Estimated by a model fitted to DFT

Q: What does surrogate HSE06 give for a copper atom occupying a zinc site paired with lanthanum replacing a zinc atom in wurtzite ZnO in P63mc (remark: shallow levels aren't counted)?
A: The thermodynamic +1/0 level above the valence band is 2.23 eV.